Surrogate-model predictions

According to surrogate HSE06, the As_Si-Co_i pair in 4H-SiC has a E_B (neutral) of 0.79 eV.
According to ML-predicted HSE06, one C atom in an interstitial position and Mn substituting for Zr on neighbouring sites in monoclinic ZrO2 has a stabilization energy of the pair in Mn_Zr(+1) + C_i(+4) → Mn_Zr–C_i(+5) of -0.13 eV.
At the estimated HSE06 level, the nearest-neighbour configuration of Be on the Ga sublattice and the Cr interstitial in monoclinic Ga2O3 shows a pair binding energy (Be_Ga(-1) + Cr_i(+1) → Be_Ga–Cr_i(0)) of 1 eV.
At the surrogate HSE06 level, the Mn_Hf-N_O pair in monoclinic HfO2 (remark: shallow levels aren't counted) shows a +3/+2 ionization level above the VBM of 1.26 eV.
According to ML-estimated HSE06, interstitially diffusing Mo in the +6 charge state in Al2O3 (R-3c) (corundum) has a migration energy of 4.73 eV.
According to estimated HSE06, a Ni_i interstitial beside substitutional Pt on the Si sublattice in silicon has a binding energy in the neutral charge state of 0.53 eV.